Rough figures, taken from calculations and perturbed at random.

The approximate HSE06 pairing energy (neutral defects, positive = bound) for the complex formed by a F interstitial defect and a F interstitial defect in bixbyite In2O3 (Ia-3) (remark: F_i–F_i(0) can rearrange into a lower defect; F_i–F_i can rearrange into a lower defect; F_i can rearrange into a lower defect) is about -0.1 eV.
The approximate HSE06 pairing energy ((H_{i}-O_{i}) (q = -1) formed from H_{i} (q = +1) + O_{i} (q = -2), positive = bound) for the complex formed by a H interstitial defect and the O self-interstitial in β-Ga2O3 is about 1.88 eV.
In this work, the lowest energy found at a separation of 4.24 Å relative to the nearest-neighbor pair (charge state -4) for the complex formed by C incorporated on the O sublattice and Sr incorporated on the Hf sublattice in HfZrO4 (Pc, atomically ordered alloy) at the approximate r2SCAN level is -0.69 eV.
Here the electron Schottky barrier for the Si(110)–Ni2Si interface, with segregated Ge (remark: this method failed its lab check) is given by approximate r2SCAN with HSE06 band edges as about -0.04 eV.
System: the complex formed by N incorporated on the P sublattice and P on the In site in zinc-blende InP; functional: approximate HSE06; metastable E(1+/0) - E_VBM: 0.4 eV.
With the approximate r2SCAN functional, the W_sep (unrelaxed) for a crystalline RhRu/ZrO2 stack (remark: a learned potential made the glass) works out to 1.24 J/m².
For reference, the approximate r2SCAN (Ansatz, on a learned potential's structure, mesh ang: 32) segregation energy per defect for a Σ3(111) grain boundary in Cu with O in hole 1 and its roomy atom taken out and S for its tight atom, in a 4-fold cell is -0.69 eV.
Note on a GaS/Mo0.75W0.25Se2 van der Waals heterostructure (remark: this method failed a lab check: barrier for holes): hole barrier from Mo0.75W0.25Se2 into GaS with approximate r2SCAN+rVV10 with HSE06 band edges is about 1.46 eV.
With the approximate dielectric-dependent hybrid + spin-orbit coupling functional, the electron barrier from BaTiO3 into K0.5Ag0.5SbO3 for a BaTiO3/K0.5Ag0.5SbO3 heterostructure, coherently strained to (001)-oriented SrTiO3 (remark: this method failed a lab check: barrier for electrons) works out to -2.1 eV.
We report the approximate r2SCAN (VASP, relaxed, k points: 4) electron barrier height shift for a substitutional arsenic impurity at the a-Ti0.62(Si,Ge)0.38-on-Si0.5Ge0.5 contact (sample 1, atomic plane 4, Si site 2, first shell of 2 Ge and 2 Si) as -0.6 eV.
For the pairing energy (neutral defects, positive = bound) of the complex formed by Ca incorporated on the Zr sublattice and Ca incorporated on the Zr sublattice in monoclinic ZrO2 (remark: the host may rearrange around Ca_Zr–Ca_Zr(0); the host may rearrange around Ca_Zr(0)), approximate HSE06 yields 0.2 eV.
In the case of the complex formed by F incorporated on the C sublattice and vanadium incorporated on the Si sublattice in 4H-SiC (P6_3mc), the pairing energy (Fermi level at the conduction band minimum, positive = bound) from approximate HSE06 is 1.47 eV.
